ML-r²SCAN with HSE06's shift gives amorphous Mo41Hf30Si29 oxide (remark: a learned potential made the glass; this method failed a lab check) an estimated Tauc gap energy ET of 4.18 eV.
ML-r²SCAN with HSE06's shift predicts that amorphous Si70Al23B7 oxynitride with 18% N (remark: a learned potential made the glass; this method failed a lab check) has an estimated Tauc gap energy ET of 5.95 eV.
ML-r²SCAN with HSE06's shift predicts that amorphous Ga51Si49 oxide (remark: a learned potential made the glass; this method failed a lab check) has an estimated Tauc gap energy ET of 4.46 eV.
ML-r²SCAN with HSE06's shift gives amorphous Ti60La25Co15 oxynitride with 7% N (remark: a learned potential made the glass; this method failed a lab check) an estimated Tauc gap energy ET of 3.82 eV.
ML-r²SCAN with HSE06's shift gives amorphous As11Si50S39 (remark: a learned potential made the glass; this method failed a lab check) an estimated Tauc gap energy ET of 1.97 eV.
ML-r²SCAN with HSE06's shift predicts that amorphous P55B19La14Ga12 oxide (remark: a learned potential made the glass; this method failed a lab check) has an estimated Tauc gap energy ET of 6.85 eV.
ML-r²SCAN with HSE06's shift gives non-crystalline 42.9Al2O3·27.1WO3·22.6SiO2·7.5Y2O3 (remark: a learned potential made the glass; this method failed a lab check) an estimated Tauc gap energy ET of 4.51 eV.
ML-r²SCAN with HSE06's shift gives non-crystalline Ge22S57Sb21 (remark: a learned potential made the glass; this method failed a lab check) an estimated Tauc gap energy ET of 1.53 eV.